At the ML-r2SCAN with hybrid band edges level, Al0.7Sn0.3O1.65 on 4H-SiC (remark: a learned potential made the glass; this method failed a lab check) shows an electron barrier of -0.69 eV.
According to ML-r2SCAN with hybrid band edges, amorphous Si0.8Sc0.2O1.9 on GaN (remark: a learned potential made the glass; this method failed a lab check) has an electron barrier of 3.78 eV.
At the ML-r2SCAN with hybrid band edges level, Sc0.7Ta0.3O1.8 on MoTe2 monolayer (remark: a learned potential made the glass; this method failed a lab check) shows an electron barrier of 1.60 eV.
At the ML-r2SCAN with hybrid band edges level, amorphous P0.9In0.1O2.4 on Ge (remark: a learned potential made the glass; this method failed a lab check) shows an electron barrier of 4.19 eV.
At the ML-r2SCAN with hybrid band edges level, Mg0.8La0.2O1.1 on Si (remark: a learned potential made the glass; this method failed a lab check) shows an electron barrier of 1.62 eV.
At the ML-r2SCAN with hybrid band edges level, Sr0.8Ta0.2O1.11N0.12 on 4H-SiC (remark: a learned potential made the glass; this method failed a lab check) shows an electron barrier of -0.43 eV.
At the ML-r2SCAN with hybrid band edges level, amorphous Al0.9Nb0.1O1.6 on GaAs (remark: a learned potential made the glass; this method failed a lab check) shows an electron barrier of 1.90 eV.
At the ML-r2SCAN with hybrid band edges level, Ga0.8Si0.2O1.16N0.29 on SiGe (remark: a learned potential made the glass; this method failed a lab check) shows an electron barrier of 0.19 eV.
According to ML-r2SCAN with hybrid band edges, Cd0.8B0.2O1.1 on 4H-SiC (remark: a learned potential made the glass; this method failed a lab check) has an electron barrier of -1.85 eV.
According to ML-r2SCAN with hybrid band edges, ZnO0.73N0.18 on GaN (remark: a learned potential made the glass; this method failed a lab check) has an electron barrier of -0.78 eV.
At the ML-r2SCAN with hybrid band edges level, amorphous Y0.6Mg0.4O1.3 on Ge (remark: a learned potential made the glass; this method failed a lab check) shows an electron barrier of 2.52 eV.
At the ML-r2SCAN with hybrid band edges level, Sm0.7Ti0.3O1.65 on GaN (remark: a learned potential made the glass; this method failed a lab check; 4f levels left out) shows an electron barrier of 1.38 eV.
According to ML-r2SCAN with hybrid band edges, SixTi1−xO2 (x = 0.8) on MoSe2 monolayer (remark: a learned potential made the glass; this method failed a lab check) has an electron barrier of 1.35 eV.
At the ML-r2SCAN with hybrid band edges level, amorphous Hf0.9P0.1O2.05 on Si (remark: a learned potential made the glass; this method failed a lab check) shows an electron barrier of 1.71 eV.
According to ML-r2SCAN with hybrid band edges, GeO1.45N0.36 on MoTe2 monolayer (remark: a learned potential made the glass; this method failed a lab check) has an electron barrier of -0.01 eV.
According to ML-r2SCAN with hybrid band edges, amorphous Sc0.8Si0.2O1.6 on monolayer MoTe2 (remark: a learned potential made the glass; this method failed a lab check) has an electron barrier of 2.21 eV.
At the ML-r2SCAN with hybrid band edges level, amorphous Hf2Pr2O7 on GaAs (remark: a learned potential made the glass; this method failed a lab check; 4f levels left out) shows an electron barrier of 2.04 eV.
According to ML-r2SCAN with hybrid band edges, Si0.9Sm0.1O1.95 on 4H-SiC (remark: a learned potential made the glass; this method failed a lab check; 4f levels left out) has an electron barrier of 2.71 eV.
At the ML-r2SCAN with hybrid band edges level, Ti0.9Zn0.1O1.9 on GaN (remark: a learned potential made the glass; this method failed a lab check) shows an electron barrier of 0.68 eV.
According to ML-r2SCAN with hybrid band edges, Sn0.8La0.2O1.38N0.35 on 4H-SiC (remark: a learned potential made the glass; this method failed a lab check) has an electron barrier of -1.52 eV.
At the ML-r2SCAN with hybrid band edges level, In0.7B0.3O1.09N0.27 on 4H-SiC (remark: a learned potential made the glass; this method failed a lab check) shows an electron barrier of -1.70 eV.
According to ML-r2SCAN with hybrid band edges, Ta0.9Ga0.1O2.4 on Si (remark: a learned potential made the glass; this method failed a lab check) has an electron barrier of 0.64 eV.
At the ML-r2SCAN with hybrid band edges level, Sc0.7Ga0.3O1.5 on Si (remark: a learned potential made the glass; this method failed a lab check) shows an electron barrier of 1.21 eV.
According to ML-r2SCAN with hybrid band edges, P0.8Ta0.2O2.5 on WSe2 monolayer (remark: a learned potential made the glass; this method failed a lab check) has an electron barrier of 0.87 eV.
At the ML-r2SCAN with hybrid band edges level, amorphous Hf0.9Al0.1O1.95 on monolayer WSe2 (remark: a learned potential made the glass; this method failed a lab check) shows an electron barrier of 1.54 eV.
According to ML-r2SCAN with hybrid band edges, amorphous Ta0.7La0.3O1.6N0.4 on monolayer MoS2 (remark: a learned potential made the glass; this method failed a lab check) has an electron barrier of 1.70 eV.
According to ML-r2SCAN with hybrid band edges, Si0.7La0.3O1.13N0.48 on 4H-SiC (remark: a learned potential made the glass; this method failed a lab check) has an electron barrier of 1.81 eV.
At the ML-r2SCAN with hybrid band edges level, amorphous Al0.6Si0.4O0.38N0.88 on GaN (remark: a learned potential made the glass; this method failed a lab check) shows an electron barrier of 2.00 eV.
According to ML-r2SCAN with hybrid band edges, amorphous La0.8Tm0.2O1.5 on 4H-SiC (remark: a learned potential made the glass; this method failed a lab check; 4f levels left out) has an electron barrier of 0.05 eV.
At the ML-r2SCAN with hybrid band edges level, AlO1.09N0.27 on WSe2 monolayer (remark: a learned potential made the glass; this method failed a lab check) shows an electron barrier of 1.19 eV.
According to ML-r2SCAN with hybrid band edges, Ta0.9Sm0.1O2.4 on GaN (remark: a learned potential made the glass; this method failed a lab check; 4f levels left out) has an electron barrier of 1.34 eV.
At the ML-r2SCAN with hybrid band edges level, Y0.6Ca0.4O1.3 on InGaAs2 (remark: a learned potential made the glass; this method failed a lab check) shows an electron barrier of 2.45 eV.